Task: estimate the ML-r²SCAN+rVV10 with HSE06 band edges result for the Pm-3m SrTiO3(100)/Pnma GaO2H(100) interface.
Answer: barrier height for holes going from SrTiO3 to GaO2H 1.3 eV

Task: estimate the ML-DFT (r2SCAN) result for Li2CuPO4 (space group Pmn21).
Answer: shear modulus μ 43 GPa